formula	method	remark	work of adhesion [J m⁻²]
bilayer BO(OH)	ML-r2SCAN+rVV10	this method failed a lab check	0.65
bilayer CrNTe₄	ML-r2SCAN+rVV10	this method failed a lab check	0.35
bilayer ThNi2Te3	ML-r2SCAN+rVV10	this method failed a lab check	0.37
bilayer CrI₃	ML-r2SCAN+rVV10	this method failed a lab check	0.21
bilayer CoNiSe₄	ML-r2SCAN+rVV10	this method failed a lab check	0.69
bilayer LaAgP₂S₆	ML-r2SCAN+rVV10	this method failed a lab check	0.25
bilayer CuCl(ONa)	ML-r2SCAN+rVV10	this method failed a lab check	0.29
bilayer InSe	ML-r2SCAN+rVV10	this method failed a lab check	0.24
bilayer MoCuAs₂Se₆	ML-r2SCAN+rVV10	this method failed a lab check	0.32
bilayer AlO(OH)	ML-r2SCAN+rVV10	this method failed a lab check	0.93
bilayer SnI4O12	ML-r2SCAN+rVV10	this method failed a lab check	0.73
bilayer PtI₂	ML-r2SCAN+rVV10	this method failed a lab check	0.31
bilayer Co₂PdTe₆	ML-r2SCAN+rVV10	this method failed a lab check	0.71
bilayer ZrSeS	ML-r2SCAN+rVV10	this method failed a lab check	0.28
bilayer CrCu₂S₄	ML-r2SCAN+rVV10	this method failed a lab check	0.32
bilayer CoTe	ML-r2SCAN+rVV10	this method failed a lab check	0.37
bilayer RuOI₂	ML-r2SCAN+rVV10	this method failed a lab check	0.29
bilayer Nb₂CS₂	ML-r2SCAN+rVV10	this method failed a lab check	0.38
bilayer Cr₂S₂O₇F₂	ML-r2SCAN+rVV10	this method failed a lab check	0.34
bilayer FeC₂N₂S₂	ML-r2SCAN+rVV10	this method failed a lab check	0.22
bilayer MgGa₂Te₄	ML-r2SCAN+rVV10	this method failed a lab check	0.24
bilayer LuS₃	ML-r2SCAN+rVV10	this method failed a lab check	0.35
bilayer TaSI₂	ML-r2SCAN+rVV10	this method failed a lab check	0.25
bilayer FeC₂N₂Te₂	ML-r2SCAN+rVV10	this method failed a lab check	0.25
bilayer ThNBr	ML-r2SCAN+rVV10	this method failed a lab check	0.37
bilayer VInTe₄	ML-r2SCAN+rVV10	this method failed a lab check	0.32
bilayer Th₂PtSe₆	ML-r2SCAN+rVV10	this method failed a lab check	0.33
bilayer Sb₂MoS₆	ML-r2SCAN+rVV10	this method failed a lab check	0.30
bilayer PTe2Cl2	ML-r2SCAN+rVV10	this method failed a lab check	0.23
bilayer Zr2AsS2	ML-r2SCAN+rVV10	this method failed a lab check	0.33
bilayer GeBr4	ML-r2SCAN+rVV10	this method failed a lab check	0.17
bilayer CrCu₂Se₄	ML-r2SCAN+rVV10	this method failed a lab check	0.35